Approximate values from a learned model for materials that may not exist.

| Formula | Space group | Method | Enthalpy of formation [eV per atom] |
|---|---|---|---|
| Ba4Fe2Hf2O11 | No. 123 | ML-r²SCAN | -3.00 |